Surrogate-model predictions.

Crystal & Space group & Method & Smallest principal plasma frequency [eV] \\
\hline
ThGe13Si17V & Pm & ML-r2SCAN & 0.48 \\
Pt₂Ag₂Au₅ & P1̄, #2 & ML-r2SCAN & 5.65 \\